formula & functional & remark & ΔE$_c$ (BaO relative to InP) [eV] \\
\hline
amorphous BaO deposited on InP & ML-r2SCAN with hybrid band edges & a learned potential made the glass; this method failed a lab check & 1.5 \\